Machine-learning estimates, not calculations

[ML-estimated r2SCAN+rVV10] AgBr(100) deposited on Al4C3(0001): ideal work of separation = 0.6 J/m^2
[ML-estimated r2SCAN+rVV10] Fm-3m Co2MnSi(110) on P4/mmm FePt(001): ideal work of separation = 4.5 J/m^2
[ML-estimated r2SCAN+rVV10] ZrB2(10-11) deposited on orthorhombic BaTiO3(010) (remark: this method failed a lab check: work of separation): ideal work of separation = 1.6 J/m^2
[ML-estimated r2SCAN+rVV10] ZrSi2(010) deposited on CrB4(101): ideal work of separation = 3.3 J/m^2